Estimates, from a fitted model

Columns: ML-estimated melting temperature T_m [kelvin]; ML-estimated enthalpy of formation [eV/atom]
ZnGa2Cl8 = 439 -1.41
RuPb = 1378 0.19
In₂GeSe₄ = 996 -0.50
TeBr₄ = 451 -0.39
Ca3CrO6 = 1618 -2.78
CsMnFe₅As₂O₁₄ = 1392 -1.76
Ge4Zr5 = 2297 -0.95
Rb₂Sn(AsSe₃)₂ = 761 -0.62